formula, functional, remark, predicted optical gap E_opt from Tauc extrapolation [eV]
amorphous Hf0.57Si0.43O1.06N0.62, ML-r2SCAN with HSE06's shift, a learned potential made the glass; this method failed a lab check, 4.0
amorphous Ga30Ge30Sb17Te23 (at.%), ML-r2SCAN with HSE06's shift, a learned potential made the glass; this method failed a lab check, 0.5